Surrogate-model predictions

crystal; symmetry; case; method; remark; result
3C-SiC; F-43m; Li_i defect immediately neighbouring one Na atom in an interstitial position; estimated HSE06; -; complex binding energy with E_F at the conduction band's bottom -0.28 eV
Sc2O3; Ia-3; interstitially diffusing Br in the +3 charge state, bixbyite; ML-predicted HSE06; -; hopping barrier for long-range diffusion 1.99 eV
wurtzite AlN; -; Na_Al-Te_N pair; ML-estimated HSE06; -; pair binding energy (Na_Al(+1) + Te_N(+3) → Na_Al–Te_N(+4)) 4.15 eV
diamond cubic Si; Fd-3m; 1NN complex of one Co atom in an interstitial position with a single O interstitial; surrogate HSE06; -; fixed-charge binding energy (q = +1) 0.41 eV
zinc-blende GaP; F-43m; one Mo atom in place of a host Ga atom and substitutional Y on the Ga site on neighbouring sites; surrogate HSE06; -; binding energy for Mo_Ga(+1) + Y_Ga(0) → Mo_Ga–Y_Ga(+1) 0.16 eV
ZnS; F-43m; Ti migration by the interstitial mechanism, zinc-blende, charge +2; ML-predicted HSE06; -; migration barrier 1.25 eV
HfZrO4; Pc; nearest-neighbour pair of one Ga atom in place of a host Hf atom and the Fe-on-Zr substitution, an ordered alloy; ML-estimated HSE06; -; neutral binding energy 0.45 eV
monoclinic HfO2; P21/c; nearest-neighbour configuration of As substituting for O and the Cu_i defect; estimated HSE06; shallow levels aren't counted; +4/+3 charge-state transition energy above the VBM 1.76 eV
rhombohedral perovskite LaAlO3; -; beryllium on the aluminum site paired with sodium in place of one lanthanum atom; ML-estimated HSE06; -; association energy for Be_Al(0) + Na_La(-2) → Be_Al–Na_La(-2) 0.18 eV
diamond; -; interstitial Be next to interstitial Cu; ML-predicted HSE06; shallow levels aren't counted; distance of the +2/+1 level below the conduction band 4 eV
rutile SnO2; -; complex of germanium replacing a tin atom and an extra, interstitial hydrogen atom; ML-predicted HSE06; -; pair binding energy for a Fermi level at the conduction band's bottom 0.21 eV
α-Al2O3; -; complex of substitutional Ga on the Al site and N occupying one O site at nearest-neighbour separation; ML-HSE06; shallow levels aren't counted; position of the +4/+3 level above the VBM 0.11 eV
2H-WSe2; -; B_W-B_W pair; ML-estimated HSE06; -; pair binding energy at total charge -3 -0.43 eV
La2O3; P-3m1; +5 state of the interstitial Ta atom, hexagonal; estimated r2SCAN; -; migration barrier 1.79 eV
wurtzite GaN; -; substitutional Cu on the Ga site with the Al_Ga substitutional defect as its nearest neighbour; estimated HSE06; -; binding energy of the pair in charge state -2 0.02 eV
B4 ZnO; -; P-on-Zn substitution paired with one Mg atom in place of a host Zn atom at nearest-neighbour distance; ML-estimated HSE06; shallow levels aren't counted; ε(+3/+1) above the valence band maximum 1.74 eV